Surrogate-model predictions

- bixbyite In2O3, interstitially diffusing Mo with charge +4: ML-predicted r2SCAN kinetic barrier to long-range diffusion 1.69 eV
- CdTe (space group F-43m), migration of interstitial Si, zinc-blende, charge 0: estimated r2SCAN migration barrier 0.54 eV